Source of all values: a machine-learned model estimating the named method's output, not calculations or measurements. Some random noise has been added.

The short answer is that the ML-estimated r2SCAN relaxed work of separation (impurity left on the energetically preferred surface) for the Cu (001)/Mo₂C (111) interface after the addition of 8.2 atoms/nm² of N (remark: not checked against measurements) is 1.6 J m-2.
According to ML-estimated r2SCAN+rVV10, the relaxed work of separation for Sn (100) on ZrSiO₄ (101) with Zr at an areal density of 13.6 nm^-2 where the two meet (remark: this method failed a lab check: a work of adhesion's change between two substrates) equals 2.0 J m-2.
Evaluating the film-substrate work of separation (including relaxation, with the impurity remaining on the surface where it is more stable) for the Ni (111)/LiTaO₃ (11-20) junction incorporating H at 1/2 monolayer coverage (remark: this method failed a lab check: a work of adhesion's change between two substrates) with ML-estimated r2SCAN+rVV10 gives 0.8 J m-2.
The value we adopt for the ML-estimated r2SCAN+rVV10 relaxed film-substrate work of separation of the interface between La (111) and Ti₂N (101) containing 5.3 atoms/nm² of F (remark: this method has passed no lab check, and failed one on pairs that react) is 1.95 J m-2.
In this work, the relaxed work of separation for a film of Pd (111) on PtCoO₂ (01-12) with 9.7 S atoms per square nanometre at the interface (remark: this method has passed no lab check, and failed one on pairs that react) at the ML-estimated r2SCAN+rVV10 level is about 1.03 J m-2.
The work of adhesion (energy per area to part the interface into relaxed surfaces, leaving the impurity where the energy is lower) obtained with ML-estimated r2SCAN+rVV10 for the interface between In (101) and baddeleyite-structured HfO₂ (-111) containing C at a dose of 5.3e14 cm^-2 (remark: this method failed a lab check: a work of adhesion's change between two substrates) is about 0.5 J m-2.
In this work, the film-substrate work of separation (including relaxation, with the impurity remaining on the surface where it is more stable) for VSi₂ (11-21) covered first with B at 1.9 atoms per nm² and then with Ag (111) (remark: not checked against measurements) at the ML-estimated r2SCAN level is 1.98 J m-2.
Here the work of adhesion (energy per area to part the interface into relaxed surfaces, leaving the impurity where the energy is lower) for Rh (111) on ZrSiO₄ (100) with N impurities at 5.1e14 cm⁻² where the two meet (remark: not checked against measurements) is given by ML-estimated r2SCAN as about 0.55 J m-2.
When CoAl (110) deposited over a sheet density of 6.0e14 F atoms per cm² on Co-terminated CoSi (111) (remark: not checked against measurements) is treated with ML-estimated r2SCAN, the relaxed work of separation (impurity left on the energetically preferred surface) is 0.6 J m-2.
For the Sb (0001)/Nb-terminated NbB₂ (0001) interface after the addition of 7.4 S atoms per square nanometre (remark: this method has passed no lab check, and failed one on pairs that react), we find the ML-estimated r2SCAN+rVV10 separation energy per unit area (after relaxation, impurity kept on the side that minimizes the energy) to be 0.7 J m-2.
